# Machine-learning estimates for possibly hypothetical materials (not first-principles results)

Calculations on YRhSe₃ (yttrium rhodium selenide) (Pnma) with ML-r²SCAN yield a mh* of 0.81 m0.

With ML-r²SCAN+rVV10 with HSE06 band edges, we obtain for La(111) deposited on CaZrO₃(001) an n-SBH of 0.82 eV.

Calculations on V₃MnPd₄ intermetallic (Cmmm) with ML-r²SCAN yield a predicted bandgap energy of 0.00 eV.

Calculations on Be₃₁ZnC₁₆ (beryllium zinc carbide) (I-43m) (T = 300 K) with ML-r²SCAN yield an isotopically pure lattice thermal conductivity of 27.4 W/m-K.

Calculations on Mn₂Mg₇Si₄Ge₂O₂₁ (P6₄) with ML-HSE yield a predicted bandgap energy of 4.18 eV.

With ML-r²SCAN, we obtain for MgAgAs (magnesium silver arsenide) (P-62m) (remark: without LO-TO splitting) a top zone-centre optical mode of 246 cm-1.

With ML-r²SCAN and HSE06, we obtain for Cs₂LiCu₃F₁₂ (cesium lithium copper fluoride) (R-3m) an electronic dielectric constant of 2.74.

With ML-r²SCAN+rVV10, we obtain for CsTeSe₃ (P2₁/c) an isotope-pure κph at room temperature, averaged over directions (BTE, r2SCAN) of 0.49 W/m-K.

Calculations on a HfB₁₂(111) contact on CaF₂(111) with ML-r²SCAN+rVV10 with HSE06 band edges (remark: this method failed a lab check) yield an n-SBH of 3.38 eV.

With ML-r²SCAN, we obtain for the (010) surface of SrMgSe₂ (strontium magnesium selenide) (Pca2₁) an E_vac − E_VBM of 5.15 eV.

With ML-r²SCAN+U+rVV10, we obtain for the (11-20) surface of CuTcO₄ (copper technetium oxide) (P6₃mc) an E_vac − E_VBM of 6.97 eV.

Calculations on CeTi₂O₆ (cerium titanium oxide) (C2/m) with ML-r²SCAN yield an effective mass of electrons of 26.1 m0.